Estimates for ideal, clean interfaces

Formula & Functional & Remark & Work of interfacial separation [J/m2] \\
\hline
P63/mmc K3P(0001) on R-3 ZnPdF6(0001) & ML-estimated r²SCAN+rVV10 & - & 2.5 \\
hexagonal Zn(10-10) on top of hexagonal LaBr$_{3}$(11-20) & ML-estimated r²SCAN+rVV10 & this method failed a lab check: work of separation & 0.3 \\
fcc Cu(111) on top of cubic ScPtSb(100) & ML-estimated r²SCAN+rVV10 & this method failed a lab check: work of separation & 2 \\
tetragonal Pt$_{2}$Si(100) on top of trigonal Sm$_{2}$O$_{2}$Se(01-11) & ML-estimated r²SCAN+rVV10 & this method failed a lab check: work of separation & 1.1 \\